Machine-learning estimates, not calculations

Crystal & Functional & Remark & Work of separation [J/m²] \\
\hline
hexagonal Ti$_2$InN(0001) on a rhombohedral double perovskite Ba$_2$BiSbO$_6$(10$\bar{1}$1) substrate & ML-predicted r2SCAN+rVV10 & this method failed a lab check: work of separation & 3.4 \\
Ni(111) on Ta2Si(101) (CuAl2 structure) & ML-predicted r2SCAN+rVV10 & this method has passed no lab check, and failed one on pairs that react & 4.4 \\
hexagonal niobium nitride (10$\bar{1}$1) on a chalcopyrite silver gallium telluride (101) substrate & ML-predicted r2SCAN+rVV10 & this method failed a lab check: work of separation & 2 \\
β-Zr$_2$N$_2$S(0001) on a 6H silicon carbide (0001)B substrate & ML-predicted r2SCAN+rVV10 & - & 1.7 \\